All results below come from a machine-learned surrogate that estimates what the named method would give; none is a calculation or measurement. Some random noise has been added.

Modelling the gold-platinum pair (Au_i–Pt_i) in zinc-blende BAs with ML-predicted HSE06, one finds that the pair binding energy (neutral pair from neutral constituents, > 0 is attractive) is 2.1 eV.
The value we adopt for the ML-predicted HSE06 binding energy (positive if they attract) (between neutral defects) of interstitial C next to interstitial Sc in zinc-blende SiGe (F-43m, an ordered alloy) is 1.8 eV.
Within the ML-predicted HSE06 approximation, the interstitial-to-cluster binding energy for diamond cubic Si (Fd-3m) containing interstitial Pd attached to a monovacancy with one Sb substituted in its first shell (remark: all defects neutral) takes the value 3.2 eV.
Question: For a pair of adjacent defects in ML WSe₂ comprising one Cr atom adsorbed on the sheet and S occupying one Se site, what is the complex binding energy (sum of the two neutral formation energies minus that of the neutral pair) in ML-predicted HSE06? Answer: 0.6 eV.
The relaxed work of adhesion for the TiN(001)/Ta-terminated Ta₂AlC(0001) (211 MAX type) junction incorporating 1.4e15 Si atoms per square centimetre (remark: not checked against measurements), according to ML-predicted r2SCAN, is 0.78 J m-2.
The table lists the ML-predicted r2SCAN segregation energy per atom (most stable interface position minus a position inside the semiconductor) for one W atom in an interstitial position placed at the NiSi₂ (fluorite type)-on-Si(110) interface (remark: an idealized interface) as -2.67 eV.
The pair binding energy (neutral pair from neutral constituents, > 0 is attractive) for the Sn_Si–Na_Ge complex in zinc-blende Si0.5Ge0.5 (ordered alloy phase), according to ML-predicted HSE06, is about 1.39 eV.
For the YB₂/Si(001) heterointerface hosting the Co interstitial (remark: an idealized interface), the segregation energy (energy change on moving the dopant from inside the semiconductor to its most stable interface site) expected from ML-predicted r2SCAN is -1.8 eV.
Property: segregation energy (energy change on moving the dopant from inside the semiconductor to its most stable interface site); system: an extra B atom between lattice sites at the interface between Nb₀.₉Ti₀.₁O₂.₄₅ and SiGe(001) (remark: an idealized interface; a learned potential made the glass); ML-predicted r2SCAN value: -3.31 eV.
If ML-predicted r2SCAN is used for Al(111) on HfC(110) (rock salt type) with a sheet density of 9.9e14 P atoms per cm² between them (remark: not checked against measurements), the resulting film-substrate work of separation (including relaxation, with the impurity remaining on the surface where it is more stable) is 1.29 J m-2.
What does ML-predicted r2SCAN give for the separation energy per unit area (after relaxation, impurity kept on the side that minimizes the energy) of TiAl(101) deposited over C at a coverage of 0.80 ML on Pd-terminated PdCoO₂(0001) (delafossite type) (remark: not checked against measurements)? 3.2 J m-2.
Turning to diamond-cubic Ge (Fd-3m) containing interstitial Pt attached to a vacancy decorated with four Se on adjacent substitutional sites, the ML-predicted HSE06 incremental binding energy (separate cluster and interstitial minus the combined complex, all neutral) amounts to 1.12 eV.
Question: For a complex of an interstitial Cr atom and a Sr atom occupying a Si lattice site in zincblende Si0.5Ge0.5 (No. 216, ordered alloy structure), what is the complex binding energy for neutral defects (positive if bound) in ML-predicted HSE06? Answer: 2.25 eV.
The ML-predicted HSE06 result for the association energy for neutral pair from neutral constituents (energy cost of separating the pair) of In on Si's site next to Zr on Si's site in zinc-blende SiGe (F-43m, an ordered alloy) is 0.3 eV.
For the vanadium interstitial located at the SiGe(001)/Er₅Si₃ (Mn5Si3 type) boundary (remark: an idealized interface), the segregation energy (final minus initial energy as the dopant leaves the semiconductor interior for the best interface site) at the ML-predicted r2SCAN level of theory is -1.7 eV.
Within the ML-predicted HSE06 approximation, the interstitial detachment energy (cost of moving the added interstitial far from the cluster, all species neutral) for diamond cubic Si containing interstitial Fe attached to the Al2V complex takes the value about 2.47 eV.
